Estimates for ideal, clean interfaces

ML-predicted r2SCAN+rVV10 gives a ThSiO₄ (110) [I4₁/amd]/RbErS₂ (10-11) [R-3m] junction a work per unit area to separate the interface into two free surfaces of 0.56 J/m². ML-predicted r2SCAN+rVV10 gives a HfSi₂ (001) [Cmcm]/Tb (0001) [P6₃/mmc] junction a work per unit area to separate the interface into two free surfaces of 3.2 J/m².